Approximate values: calculated results with some random noise added.

Applied to a nitrogen-for-oxygen substitution paired with a nitrogen-for-oxygen substitution in rutile germanium oxide (P4_2/mnm), approximate DFT (r2SCAN) gives the metastable (+1/0) thermodynamic transition level above the valence band edge as about 0.24 eV.
With exchange and correlation described by approximate PBE0, the (+1/0) thermodynamic transition level above the valence band edge for C on O's site next to interstitial K in α-quartz SiO2 (P3221) is 4.4 eV.
For reference, the approximate DFT (r2SCAN) three-dimensional diffusion barrier (upper limit) for diffusion of aluminum-site magnesium via aluminum vacancies in θ-aluminium oxide (net charge -4) is about 3.5 eV.
The energy of the lowest-lying structure found with net charge -2 and pair distance 4.61 Å, referenced to the closest pair that approximate DFT (r2SCAN) assigns to N on S's site next to Nb on Mo's site in 2H-MoS2 (P63/mmc) is about -0.5 eV.
Approximate DFT (r2SCAN) highest saddle-point energy for solute jumps for diffusion of molybdenum-site tungsten via molybdenum vacancies in bcc molybdenum: 1.70 eV.
The (-1/-2) thermodynamic transition level above the valence band edge for Ag on Zn's site next to Na on Zn's site in zinc-blende ZnS (F-43m), according to approximate hybrid DFT (HSE06), is about 1.2 eV.
According to approximate PBE0, the (-1/-2) thermodynamic transition level above the valence band edge for F on O's site next to a vacancy of O in wurtzite BeO (P63mc) (remark: F_O–v_O(-2) has rearranged away from the named sites) equals about 8.97 eV.
Our approximate hybrid DFT (HSE06) estimate of the highest saddle-point energy for solute jumps for N migration by the vacancy mechanism in Ga2O3 (C2/m, β-phase, on O's site, paired with a vacancy of O, charge +1) is 2.1 eV.
Approximate DFT (r2SCAN) | N on O's site next to S on O's site in β-Ga2O3 (C2/m) | metastable (0/-1) thermodynamic transition level above the valence band edge | 1.9 eV
If approximate DFT (r2SCAN) is used for the fluorine interstitial at the interface between In0.5Ga0.5P and the GaAs(001) substrate (1.56×10¹⁴/cm²), the resulting E(dopant in In0.5Ga0.5P) − E(dopant in GaAs) is about -0.1 eV.
The predicted binding energy (B_Be[-1] + V_Be[-2] -> (B_Be-V_Be)[-3], > 0 is attractive) for the beryllium vacancy paired with a boron-for-beryllium substitution in wurtzite beryllia (P6_3mc), using approximate PBE0, is -0.41 eV.
